Properties predicted by machine learning:

ML-r2SCAN meta-GGA predicts that hexagonal Al2Mg3MnSc3 [P6/mmm, no. 191] has a single-crystal elastic constant C12 of 33 GPa.
ML-r2SCAN meta-GGA predicts that hexagonal Ag2Au6Sc [P-62m, no. 189] has a density of states at the Fermi energy including spin-orbit interaction of 0.348 per eV per atom.
ML-r2SCAN meta-GGA predicts that cubic Cu4InPr [F-43m, no. 216] has a reflectivity at 650 nm of 71.9 %.
ML-r2SCAN meta-GGA gives AlTa3(VO4)6 [R3] a single-crystal elastic constant C12 of 25 GPa.
ML-r2SCAN meta-GGA predicts that BaCoGa [P213] has a reflectivity at 550 nm of 52.0 %.
ML-r2SCAN meta-GGA gives orthorhombic AgYZn [Imm2, no. 44] an interband contribution to ε_2 at 1 eV of 42.4.
ML-r²SCAN+rVV10 gives NaBiHgTe3 [Cmcm] a splitting of the top two valence bands of 0.067 eV.
ML-r2SCAN meta-GGA predicts that orthorhombic IrRh2 [Pnma, no. 62] has a vibrational Helmholtz energy A_vib at 298 K of -19 meV/atom.